Machine-learning estimates, not calculations

| compound | theory | remark | work of separation W_sep [J/m²] |
|---|---|---|---|
| P63/mmc Zr(10-10) on P63/m Nb3S4(10-10) | estimated r2SCAN+rVV10 | - | 2.58 |
| hexagonal WC(11-20) grown on tetragonal Hf5Te4(110) | estimated r2SCAN+rVV10 | - | 2.31 |
| hexagonal NbB2(0001) grown on B2 TmTl(110) | estimated r2SCAN+rVV10 | - | 3.36 |
| In(101) on MoSi2(101) (molybdenum disilicide structure) | estimated r2SCAN+rVV10 | this method has passed no lab check, and failed one on pairs that react | 1.7 |
| hexagonal Cd(0001) grown on hexagonal AuSn(10-10) | estimated r2SCAN+rVV10 | - | 1.04 |
| Fd-3m ScNi2(111) on Immm Sr2PdO3(001) | estimated r2SCAN+rVV10 | this method failed a lab check: work of separation | 1.96 |
| Ni(001) coating on Ta-terminated Ta2N(0001) | estimated r2SCAN+rVV10 | this method has passed no lab check, and failed one on pairs that react | 5.65 |
| orthorhombic SrSn(010) grown on cubic CoSi2(111) | estimated r2SCAN+rVV10 | - | 1.45 |
| tetragonal Cr5B3(001) grown on orthorhombic CuSe2(010) | estimated r2SCAN+rVV10 | - | 3.87 |
| Im-3m W(110) on Pna21 ZnGeN2(010) | estimated r2SCAN+rVV10 | this method failed a lab check: work of separation | 3.27 |
| hexagonal ZrB2(10-11) grown on hexagonal WS2(0001) | estimated r2SCAN+rVV10 | this method failed a lab check: work of separation | 0.65 |
| cubic TbHg(111) grown on cubic LaSn3(111) | estimated r2SCAN+rVV10 | - | 1.82 |
| F-43m BP(110) on Pnma BaCO3(001) | estimated r2SCAN+rVV10 | - | 0.35 |
| fcc Cu(111) grown on D03 LaMg3(100) | estimated r2SCAN+rVV10 | - | 2.27 |
| Cu3Au-type NbIr3(100) grown on CaF2-type NiSi2(110) | estimated r2SCAN+rVV10 | - | 4.55 |
| hexagonal Mg(0001) grown on orthorhombic BiTi8O7(010) | estimated r2SCAN+rVV10 | - | 1.11 |
| I-42m Cu2ZnSiTe4(110) on I-42d CuGaTe2(110) | estimated r2SCAN+rVV10 | - | 0.66 |
| orthorhombic Cu2CdGeS4(010) grown on trigonal MgI2(01-11) | estimated r2SCAN+rVV10 | - | 0.3 |
| cubic LaCd(110) grown on cubic YPt3(110) | estimated r2SCAN+rVV10 | - | 4.33 |
| P63/mmc PdTe(10-11) on I-42m V3S(100) | estimated r2SCAN+rVV10 | - | 2.55 |
| rhombohedral Bi(01-15) grown on tetragonal Bi2O2Te(103) | estimated r2SCAN+rVV10 | this method failed a lab check: work of separation | 0.53 |
| hexagonal TaB2(0001) grown on monoclinic SrAl4O7(100) | estimated r2SCAN+rVV10 | this method failed a lab check: work of separation | 1.02 |
| cubic CsAu(110) grown on cubic AlAs(110) | estimated r2SCAN+rVV10 | - | 0.73 |
| tetragonal Nb5Se4(100) grown on hexagonal Ti(10-11) | estimated r2SCAN+rVV10 | - | 2.14 |
| anti-ThCr2Si2-type Gd2BiO2(001) grown on tetragonal Cr5B3(001) | estimated r2SCAN+rVV10 | - | 3.75 |
| cubic Co2MnSi(111) grown on orthorhombic Rb2PtS2(011) | estimated r2SCAN+rVV10 | this method failed a lab check: work of separation | 1.1 |
| Fm-3m ZrB12(110) on Pm-3n W(110) | estimated r2SCAN+rVV10 | - | 5.41 |
| δ-TaNi3(010) grown on SiC(110) [F-43m] | estimated r2SCAN+rVV10 | this method failed a lab check: work of separation | 4.2 |
| R-3c LaCuO3(11-20) on P-3m1 Ta2C(0001) | estimated r2SCAN+rVV10 | - | 5.87 |
| B2 TbZn(100) grown on InSe(0001) [P63/mmc] | estimated r2SCAN+rVV10 | this method failed a lab check: work of separation | 2.47 |
| cubic PbTe(111) grown on tetragonal NiF2(100) | estimated r2SCAN+rVV10 | - | 0.38 |
| orthorhombic TiSi(001) grown on β-Co(111) | estimated r2SCAN+rVV10 | - | 3.69 |